Learned estimates of DFT results for possibly hypothetical materials (not calculations).

ML-DD-RSH-CAM predicts that Cu-site vanadium in AgCu2PSe4 in I-42m (remark: further charges may be stable) has a transition level above valence band (+1/0) of 1.47 eV.

ML-HSE06 predicts that Al-site Si in GaAl3N4 in Pm (remark: further charges may be stable) has a transition level above valence band (+1/0) of 4.91 eV.

ML-r2SCAN predicts that Pt5AlSn in P4/mmm has a formation energy of -0.58 eV per atom.

ML-r²SCAN+rVV10 with HSE06 band edges gives the γ-Bi2MoO6(100)/cubic antiperovskite K3AuO(110) heterointerface a valence offset (film less substrate) of -2.30 eV.

ML-r2SCAN gives glassy titanium lead oxide (Ti0.76Pb0.24O1.76) (remark: a learned potential made the glass) a static dielectric constant of 31.0.

ML-r2SCAN gives SrLa3 in P4/mmm a plasma frequency of 2.59 eV.

ML-HSE06 predicts that LiZn5Ti12O30 in Amm2 has a predicted band gap of 0.17 eV.

ML-r²SCAN+rVV10 with HSE06 band edges gives tetragonal V3B2(100) on cubic LiI(100) (remark: this method failed a lab check) an electron barrier of 1.77 eV.

ML-r²SCAN+rVV10 gives a film of cubic LaSb(100) on TiSi2(010) [Cmcm] (remark: this method failed a lab check) a work of separation of 1.62 J/m².

ML-r²SCAN with HSE06's shift gives glassy Se-Te-Si (31 at.% Te and 19 at.% Si, balance Se) (remark: a learned potential made the glass; this method failed a lab check) a predicted Tauc gap of 1.11 eV.

ML-r²SCAN+rVV10 gives a film of cubic LaMg2(111) on α-MoGe2(001) (remark: this method failed a lab check) a work of separation of 2.91 J/m².

ML-r²SCAN with HSE06 band edges predicts that Nb-site Sc in NbGe32Si31 in P-43m (in the growth regime where the defect forms most readily) (remark: further charges may be stable) has a formation energy with Fermi level in mid gap of 0.62 eV.